# ML estimates for materials that may not exist (not simulated directly)

crystal & method & interfacial energy σ [J m-2] \\
\hline
yttrium monosilicide/diamond(100) & ML-r2SCAN & 3.7 \\
barium/AlGaSb2(001) & ML-r2SCAN & -2.5 \\
lanthanum disilicide/indium arsenide (100) & ML-r2SCAN & -0.4 \\
ScGa/beryllium telluride (001) & ML-r2SCAN & -0.2 \\